amorphous Si14Ge9Se45Te32 was studied in an ML model of a learned potential, where its mass density (ρ) equals 4.2 g/cm^3.

Within an ML model of a learned potential, melt-quenched amorphous Sc$_{0.36}$Si$_{0.32}$Al$_{0.32}$O$_{1.66}$ is found to have a mass density (ρ) of 3.0 g/cm^3.

Within an ML model of a learned potential, melt-quenched amorphous S$_{66}$Sb$_6$Si$_{28}$ is found to have a mass density (ρ) of 1.9 g/cm^3.

Within an ML model of a learned potential, melt-quenched amorphous Ga$_{15}$Ge$_8$S$_7$Te$_{70}$ is found to have a mass density (ρ) of 5.3 g/cm^3.